# Machine-learning estimates for known or invented materials

With ML-HSE06 with spin–orbit coupling, we obtain for In0.8125Ga0.1875As0.375P0.625/GaAs on GaAs(001) (remark: this method failed a lab check) a conduction-band offset (GaAs minus In0.8125Ga0.1875As0.375P0.625) of 0.3 eV.